Estimates for ideal, clean interfaces

Within surrogate r2SCAN+rVV10, Sc-ended ScB2 (0001) with a Mo (110) overlayer (remark: this method has passed no lab check, and failed one on pairs that react) is found to have a work of separation of 3.73 J/m².

orthorhombic Cu2SnTe3 (010)/cubic Ar (100) was studied in surrogate r2SCAN+rVV10 (remark: this method failed a lab check: work of separation), where its work of separation equals 0.15 J/m².

orthorhombic V6Si5 (011)/orthorhombic WTe2 (001) was studied in surrogate r2SCAN+rVV10, where its work of separation equals 0.95 J/m².

Within surrogate r2SCAN+rVV10, P21/m ZrSe3(001) on F-43m BeSe(100) is found to have a work of separation of 0.29 J/m².